Surrogate-model predictions for real and hypothetical materials (not calculations)

## Hf3GaSn4As4W15 (No. 6)
ML-r2SCAN results
D_calc: 14 g/cc

## Ru-Cr-Ga compound Ru2Cr3Ga (No. 166)
ML-r2SCAN results
D_calc: 9 g/cc

## Ru4Pd9AgTiMg6 (No. 164)
ML-r2SCAN results
D_calc: 8.7 g/cc

## yttrium gold aluminum oxide (Y11AuAl20O48) (No. 5)
ML-r2SCANh results
D_calc: 4.8 g/cc